{"formula": "BaCa3Se4", "sg": "P4/mmm", "xc": "ML-DFT (r2SCAN)", "electronic permittivity by r2SCAN": 5.02}